These calculated values have been blurred a little, so none is exact.

Using approximate r2SCAN (VASP, relaxed, k points: 4), we find that the E_seg relative to the bulk for B-doped a-Ti₀.₅₀Si₀.₅₀/Si contact sample 16 (dopant on Si site 2, layer 2, coordination: 1 Ti + 3 Si) is about -0.4 eV.
Applied to As in a void of the film (site 3, with 3 Ti, 3 Ge and 2 Si as neighbours) at a contact of amorphous Ti0.50(Si,Ge)0.50 on Si0.5Ge0.5, sample 5, approximate r2SCAN (VASP, relaxed) gives the E_seg relative to the bulk as about 0.20 eV.
The table lists the approximate r2SCAN+rVV10 with HSE06 band edges conduction band discontinuity ΔEc (positive if higher in BiOI) for BiOI/W₀.₅Mo₀.₅Se₂ bilayer as -1.15 eV.
The approximate r2SCAN+rVV10 with HSE06 band edges prediction for the valence band discontinuity ΔEv (positive if higher in HfSeS) of PtSeS/HfSeS bilayer (remark: this method failed a lab check: barrier for holes) is 0.19 eV.
